Machine-learning estimates, not calculations

Compound; Method; Work of separation W_sep [J/m²]
B₆O(0001) on top of RuAl₂(001); surrogate r2SCAN+rVV10; 3.5